Estimates from a network trained on simulations for possibly hypothetical materials (not calculations):

Crystal; Space group; Case; Method; Remark; Result
Ge2H3KS3; P21/c; -; ML-r²SCAN+rVV10; -; elastic tensor component C66 6 GPa
AgMnNi2; P4/mmm; -; ML-DFT (r2SCAN); probably metallic, and in good metals electrons carry most of the heat; κ_min 1.0 W/(m·K)
ordered Ga0.75Al1.25O3; Ia-3d, #230; -; ML-DFT (r2SCAN); -; bulk/shear modulus ratio 2.0
TbKTe2; R-3m, #166; -; ML-r²SCAN+rVV10 and r²SCAN; -; polaronic binding energy of a hole 30 meV
NaPt14Fe; Amm2, #38; -; ML-DFT (r2SCAN); -; square root of the mean-square Fermi velocity 3.4 ×10⁵ m/s
WO3; Cmcm, #63; (110) face; ML-DFT (r2SCAN); -; predicted surface band gap 1.7 eV
PtFeZnO4; P4122, #91; -; ML-r²SCAN+U; -; modulus of elasticity in tension 152 GPa
V3Rh4Y; R-3m, #166; -; ML-DFT (r2SCAN); -; volume 16 Å^3/atom
InMg2SrSi; I4mm, #107; -; ML-DFT (r2SCAN); -; elastic tensor component C44 40 GPa
Bi(TeO3)F; P21/m; -; ML-r²SCAN shifted to the HSE06 gap; -; refractive index in the long-wavelength limit 2.0
Ce2Zr2BiSe2N5; C2/m; -; ML-r²SCAN + spin-orbit coupling; -; spin-splitting coefficient α for conduction electrons 0.000 eV Å
Ga3PdAg3S8; P-1, #2; -; ML-DFT (r2SCAN); -; zero-point energy 36 meV/atom
AuCuPt; Cmmm, #65; -; ML-DFT (r2SCAN); -; elastic tensor component C33 238 GPa
TiFeBaO4; P1, #1; -; ML-r²SCAN+U and HSE06; -; wavenumber of the most intense infrared band 354 cm⁻¹
RaLa2Bi2O2; I4/mmm; -; ML-DFT (r2SCAN); -; Fermi-level density of states 0.22 per eV per atom
VMnThC; I4/m, #87; -; ML-DFT (r2SCAN); -; B 106 GPa